Estimated by a model fitted to DFT

formula & method & remark & work of separation [J/m²] \\
\hline
SrH2(001) on top of Ca2SnO4(010) & ML-r²SCAN+rVV10 & - & 1.33 \\
SrPd2(111) on top of AlInN2(010) [wurtzite (10-10)] & ML-r²SCAN+rVV10 & this method failed a lab check: work of separation & 2.05 \\
Y2BiO2(103) on top of Au(100) & ML-r²SCAN+rVV10 & - & 1.58 \\
P63/mmc Sr(10-11) on Fm-3m Co(110) & ML-r²SCAN+rVV10 & - & 2.13 \\
TaC(100) on top of SmSI(0001) & ML-r²SCAN+rVV10 & this method failed a lab check: work of separation & 0.43 \\
Ac(111) on top of AlGaAs2(001) [zincblende (100)] & ML-r²SCAN+rVV10 & this method failed a lab check: work of separation & 1.87 \\
Ta5B6(010) on top of Nb2Se(001) & ML-r²SCAN+rVV10 & - & 2.26 \\
BaO(100) on top of IrP3(100) & ML-r²SCAN+rVV10 & - & 1.21 \\
I4/mcm Pt3Ge(112) on Pnma Cr3C2(001) & ML-r²SCAN+rVV10 & - & 3.95 \\
SmSI(0001) on top of Nd2O3(0001) & ML-r²SCAN+rVV10 & - & 0.41 \\
LaPb3(110) on top of TiB2(10-11) & ML-r²SCAN+rVV10 & - & 1.84 \\
Al(100) on top of OsP2(101) & ML-r²SCAN+rVV10 & this method failed a lab check: work of separation & 2.53 \\
PtSn(10-10) on top of CoSn2(101) & ML-r²SCAN+rVV10 & - & 1.5 \\
Fm-3m Rh(111) on P63/mmc TlInS2(0001) & ML-r²SCAN+rVV10 & this method failed a lab check: work of separation & 0.92 \\
Pt2B(10-10) on top of HfTe2(0001) & ML-r²SCAN+rVV10 & - & 0.86 \\
Au(001) on YB6(111) (calcium hexaboride structure) & ML-r²SCAN+rVV10 & this method has passed no lab check, and failed one on pairs that react & 1.97 \\